# Values estimated by a neural network for known or invented materials

| compound | space group | theory | remark | result |
|---|---|---|---|---|
| amorphous La46W30Mo24 oxide | - | ML-r2SCAN+rVV10 | a learned potential made the glass | formation energy relative to the pure elements -2.93 eV per atom |
| a-ZrO2 with a FeTi overlayer, with 4.5 O/nm² at the interface | - | ML-r²SCAN | a learned potential made the glass; this method failed a lab check | WF_eff 3.74 eV |
| Rh5IrB4 | C2/m, No. 12 | ML-r²SCAN | - | estimated energy band gap 0.00 eV |
| film of Fe(110) on CaF2(111) | - | ML-r2SCAN+rVV10 | this method failed a lab check | work of separation (WoS) 0.55 J m⁻² |